Estimates for ideal, clean interfaces

## tetragonal MnO2(100) on a tetragonal RbN3(001) substrate
estimated r²SCAN+rVV10 results
work of interfacial separation: 0.71 J/m2

## MAX-phase Ti2GaN(0001) on a δ-ZnCl2(110) substrate
estimated r²SCAN+rVV10 results
remark: this method failed a lab check: work of separation
work of interfacial separation: 2.03 J/m2

## fcc Th(100) on a hexagonal Nb5N6(0001) substrate
estimated r²SCAN+rVV10 results
work of interfacial separation: 2.85 J/m2

## Pm-3m YZn(111) on Pm-3m TmAu(100)
estimated r²SCAN+rVV10 results
work of interfacial separation: 2.79 J/m2

## I4/mmm In(101) on P63/mmc Na3P(0001)
estimated r²SCAN+rVV10 results
remark: this method failed a lab check: work of separation
work of interfacial separation: 0.92 J/m2

## Pm-3m Ni3Si(110) on R-3c GaF3(10-14)
estimated r²SCAN+rVV10 results
remark: this method failed a lab check: work of separation
work of interfacial separation: 1.32 J/m2

## Fe(110) on Ti2N(101) (anti-rutile type)
estimated r²SCAN+rVV10 results
remark: this method has passed no lab check, and failed one on pairs that react
work of separation (WoS): 3.42 J/m2

## I41md NbP(101) on Pnma GdScO3(001)
estimated r²SCAN+rVV10 results
remark: this method failed a lab check: work of separation
work of interfacial separation: 1.68 J/m2

## bcc Mo(110) on a cubic ScB12(110) substrate
estimated r²SCAN+rVV10 results
work of interfacial separation: 4.67 J/m2

## Cmcm YGe3(001) on Immm Sr2PdO3(001)
estimated r²SCAN+rVV10 results
remark: this method failed a lab check: work of separation
work of interfacial separation: 0.97 J/m2

## rhombohedral NaYS2(0001) on a wurtz-stannite AgCd2GaS4(010) substrate
estimated r²SCAN+rVV10 results
work of interfacial separation: 0.64 J/m2

## orthorhombic Nb2B3(010) on a tetragonal Cs2HgO2(001) substrate
estimated r²SCAN+rVV10 results
remark: this method failed a lab check: work of separation
work of interfacial separation: 0.44 J/m2